ML estimates for materials that may not exist

compound	symmetry	functional	remark	result
Ni3Ge(100) (Pm-3m)/ZnO(10-10) (P63mc) interface	-	ML-r²SCAN+rVV10	this method failed a lab check	ideal work of separation 2.33 J m⁻²
non-crystalline As17S5Sb52Te26	-	ML-r²SCAN+rVV10	a learned potential made the glass	density ρ 5.81 g/cm³
MoSc on amorphous SiO2	-	ML-r2SCAN	a learned potential made the glass	work of separation W_sep without relaxation 3.20 J m⁻²
SnPdSe3	C2/m, monoclinic	ML-r²SCAN+rVV10	-	B0 26.1 GPa
Re3Tc3MnB3	P63mc	ML-r2SCAN	-	formation enthalpy -0.25 eV atom⁻¹
TaSr2N3	Pmn21, orthorhombic	ML-r2SCAN	-	estimated band gap Eg 2.55 eV
non-crystalline As44Ga27Te29	-	an ML model of a learned potential	-	density ρ 5.01 g/cm³
KTaV2O8	C2/m, monoclinic	ML-HSE06	-	estimated band gap Eg 4.12 eV
amorphous Hf52Al39Si9 oxide	-	ML-r²SCAN+rVV10	a learned potential made the glass	density ρ 6.81 g/cm³
non-crystalline B0.66La0.34O1.5	-	ML-r²SCAN+rVV10	a learned potential made the glass	density ρ 4.14 g/cm³
Ti3W7N12	P4/nmm	ML-r2SCAN	-	estimated band gap Eg 0.00 eV
non-crystalline N39Ta61	-	ML-r2SCAN	a learned potential made the glass	density ρ 14.39 g/cm³